Machine-learning estimates, not calculations

[ML-predicted r2SCAN+rVV10] hexagonal InGaO3(0001)/hexagonal perovskite Ba5Nb4O15(0001): work of separation = 0.58 J/m²
[ML-predicted r2SCAN+rVV10] tetragonal CrO2(100)/hexagonal CaAgAs(10-10) (remark: this method failed a lab check: work of separation): work of separation = 1.71 J/m²
[ML-predicted r2SCAN+rVV10] Pm-3n Nb3Au(100) on P42/nmc HfO2(100) (remark: this method failed a lab check: work of separation): work of separation = 2.74 J/m²
[ML-predicted r2SCAN+rVV10] Fm-3m PtSn2(111) on P63/mmc Tc(0001): work of separation = 2.76 J/m²
[ML-predicted r2SCAN+rVV10] Im-3m Li(110) on P-3m1 Sm2O2S(01-11) (remark: this method failed a lab check: work of separation): work of separation = 1.28 J/m²
[ML-predicted r2SCAN+rVV10] C2/m CuAl(10-1) on P4/mmm NbRu(111): work of separation = 4.59 J/m²
[ML-predicted r2SCAN+rVV10] trigonal Ti2O(01-11)/orthorhombic PtSi(100): work of separation = 3.45 J/m²
[ML-predicted r2SCAN+rVV10] Cu3Au-type PaIr3(100)/oP10-CrB4(101): work of separation = 4.23 J/m²
[ML-predicted r2SCAN+rVV10] monoclinic AlGa3N4(010) [wurtzite (11-20)]/trigonal SrSb2O6(10-12): work of separation = 1.78 J/m²
[ML-predicted r2SCAN+rVV10] Pm-3n Nb3Pt(100) on Fm-3m Ir(110): work of separation = 6.16 J/m²
[ML-predicted r2SCAN+rVV10] Pnma Cr3C(010) on Im-3m Li(110): work of separation = 2.43 J/m²
[ML-predicted r2SCAN+rVV10] Si-terminated FeSi-type CoSi(111) covered by Cd(0001) (remark: this method has passed no lab check, and failed one on pairs that react): work of separation = 1.85 J/m²
[ML-predicted r2SCAN+rVV10] cubic Ir3Ge7(110)/cubic Laves phase HfMo2(110): work of separation = 3.98 J/m²
[ML-predicted r2SCAN+rVV10] P4/mbm Ta3B2(100) on Pm-3n V3Si(110): work of separation = 5.46 J/m²
[ML-predicted r2SCAN+rVV10] Pm-3m LaSn3(111) on P63/mmc CuScO2(10-10) (remark: this method failed a lab check: work of separation): work of separation = 0.95 J/m²
[ML-predicted r2SCAN+rVV10] cubic LaSn3(100)/orthorhombic Cr3C2(001): work of separation = 2.76 J/m²
[ML-predicted r2SCAN+rVV10] zircon-type YVO4(100) covered by Pt3Sn(111) (remark: this method failed a lab check: a work of adhesion's change between two substrates): work of separation = 0.63 J/m²
[ML-predicted r2SCAN+rVV10] trigonal Sb2Te(0001)/HfO2(010) [Pbca] (remark: this method failed a lab check: work of separation): work of separation = 0.5 J/m²
[ML-predicted r2SCAN+rVV10] P63/mmc Os(10-10) on I-42d CdSiAs2(110) (remark: this method failed a lab check: work of separation): work of separation = 2.93 J/m²
[ML-predicted r2SCAN+rVV10] cubic LaPb3(100)/cubic LaCd(100): work of separation = 1.93 J/m²
[ML-predicted r2SCAN+rVV10] trigonal Ti2O(0001)/tetragonal Ti3Ge(101): work of separation = 4.05 J/m²
[ML-predicted r2SCAN+rVV10] tetragonal V3B2(201)/cubic SrTl(110): work of separation = 2.3 J/m²
[ML-predicted r2SCAN+rVV10] scheelite-type CaZnF4(101)/cubic CaF2(111): work of separation = 0.74 J/m²
[ML-predicted r2SCAN+rVV10] Nb-terminated 211 MAX-type Nb2AlC(0001) covered by Ba(110) (remark: this method has passed no lab check, and failed one on pairs that react): work of separation = 2.03 J/m²
[ML-predicted r2SCAN+rVV10] hexagonal MnAs(10-10)/rhombohedral MoS2(0001) (remark: this method failed a lab check: work of separation): work of separation = 0.31 J/m²
[ML-predicted r2SCAN+rVV10] Pm-3m PrCd(110) on F-43m GaAs(100) (remark: this method failed a lab check: work of separation): work of separation = 1.96 J/m²
[ML-predicted r2SCAN+rVV10] P21/c Pd7Se2(100) on R-3c TeO3(01-12) (remark: this method failed a lab check: work of separation): work of separation = 2.27 J/m²
[ML-predicted r2SCAN+rVV10] fcc Cu(110)/pyrochlore Lu2Sn2O7(110) (remark: this method failed a lab check: work of separation): work of separation = 1.46 J/m²
[ML-predicted r2SCAN+rVV10] orthorhombic HfSi2(010)/orthorhombic GeAsSe(001) (remark: this method failed a lab check: work of separation): work of separation = 2.05 J/m²
[ML-predicted r2SCAN+rVV10] rhombohedral Sb(0001)/monoclinic CoGe(100): work of separation = 1.12 J/m²
[ML-predicted r2SCAN+rVV10] Ca(001) on MoSi-ended Mo3Si(001) (A15 structure) (remark: this method has passed no lab check, and failed one on pairs that react): work of separation = 2.23 J/m²
[ML-predicted r2SCAN+rVV10] Fd-3m YRh2(111) on P63/mmc Ru(0001): work of separation = 3.86 J/m²